* BaFe2Br(PBr4)2 (space group C2, no. 5), neutral P vacancy (VP), P-rich: ML-r2SCAN+U formation enthalpy 1.2 eV
* BaTe2Sn2 (space group P-3m1, no. 164), neutral Te vacancy (VTe), Te-rich: ML-r2SCAN formation enthalpy 2.3 eV
* Sc3Fe3InGa8 (space group Pm-3m, no. 221), neutral Fe vacancy (VFe), Fe-rich: ML-r2SCAN formation enthalpy 0.4 eV
* La4RuIr2 (space group C2/m, no. 12), neutral Ru vacancy (VRu), Ru-rich: ML-r2SCAN formation enthalpy 0.4 eV
* HfSiAs4 (space group P63/mmc, no. 194), neutral Hf vacancy (VHf), Hf-rich: ML-r2SCAN formation enthalpy 4.9 eV
* Ti3GaC2 MAX phase, neutral C vacancy (VC), C-rich: ML-r2SCAN formation enthalpy 2.9 eV
* MgTi5N6 (space group C2/m, no. 12), neutral N vacancy (VN), N-rich: ML-r2SCAN formation enthalpy 3.3 eV
* BaCoC (space group P42/mmc, no. 131), neutral C vacancy (VC), C-rich: ML-r2SCAN formation enthalpy 2.0 eV
* CaAl25Cu6Ni26Ge4 (space group I-4m2, no. 119), neutral Ni vacancy (VNi), Ni-rich: ML-r2SCAN formation enthalpy 0.2 eV
* Zr2AuC (space group P63/mmc, no. 194), neutral Zr vacancy (VZr), Zr-rich: ML-r2SCAN formation enthalpy 4.0 eV
* Cu2NiTe2 (space group P21/m), neutral Cu vacancy, Cu-rich: ML-r2SCAN+rVV10 formation enthalpy -0.1 eV
* CaLaIrO6 (space group P-31c, no. 163), neutral O vacancy (VO), O-rich: ML-r2SCAN formation enthalpy 0.8 eV
* ZnSbAsO4 (space group Pbam), neutral O vacancy, O-rich: ML-r2SCAN formation enthalpy 3.4 eV
* Ag2SeO4 (space group Fddd, no. 70), neutral Ag vacancy (VAg), Ag-rich: ML-r2SCAN formation enthalpy 0.9 eV
* Na4Ho3BiTe6Se2 (space group R-3m, no. 166), neutral Ho vacancy (VHo), Ho-rich: ML-r2SCAN+rVV10 formation enthalpy 7.3 eV
* cubic TbH2, neutral Tb vacancy (VTb), Tb-rich: ML-r2SCAN formation enthalpy 3.7 eV
* ScAl3As4 (space group P-43m, no. 215), neutral Al vacancy (VAl), Al-rich: ML-r2SCAN+rVV10 formation enthalpy 4.4 eV
* Ti4NbPd5 (space group I4/mmm, no. 139), neutral Pd vacancy (VPd), Pd-rich: ML-r2SCAN formation enthalpy 2.3 eV
* Y3SnS2 (space group P-3m1, no. 164), neutral Y vacancy (VY), Y-rich: ML-r2SCAN formation enthalpy 1.9 eV
* Ti2Co3Si (space group P63/mmc, no. 194), neutral Si vacancy (VSi), Si-rich: ML-r2SCAN formation enthalpy 3.8 eV
* PtSn (space group P63/mmc, no. 194), neutral Sn vacancy (VSn), Sn-rich: ML-r2SCAN formation enthalpy 2.5 eV
* CaMo3S4 (space group P-1, no. 2), neutral S vacancy (VS), S-rich: ML-r2SCAN+rVV10 formation enthalpy 3.7 eV
* Cr5Se6S2 (space group P-3m1, no. 164), neutral Cr vacancy (VCr), Cr-rich: ML-r2SCAN+rVV10 formation enthalpy 3.5 eV
* Sc4MgZn (space group P4/mmm), neutral Sc vacancy, Sc-rich: ML-r2SCAN formation enthalpy 1.6 eV
* Mg5O4S (space group Immm, no. 71), neutral O vacancy (VO), O-rich: ML-r2SCAN formation enthalpy 7.0 eV
* Mo2SeTe3 (space group P-6m2, no. 187), neutral Se vacancy (VSe), Se-rich: ML-r2SCAN+rVV10 formation enthalpy 3.2 eV
* Ca2Zn11 (space group I-43m, no. 217), neutral Zn vacancy (VZn), Zn-rich: ML-r2SCAN formation enthalpy 0.8 eV
* Ca2TiO4 (space group I4/mmm, no. 139), neutral Ca vacancy (VCa), Ca-rich: ML-r2SCAN formation enthalpy 8.7 eV
* Ba2AgZn4Ga3 (space group P-4m2, no. 115), neutral Ga vacancy (VGa), Ga-rich: ML-r2SCAN formation enthalpy 1.2 eV
* K5OIBr2 (space group Immm, no. 71), neutral O vacancy (VO), O-rich: ML-r2SCAN formation enthalpy 3.9 eV
* Y3Fe2Ni5Pt5 (space group I4/mmm, no. 139), neutral Y vacancy (VY), Y-rich: ML-r2SCAN formation enthalpy 4.5 eV
* BaBeSi (space group P63/mmc, no. 194), neutral Si vacancy (VSi), Si-rich: ML-r2SCAN formation enthalpy 2.3 eV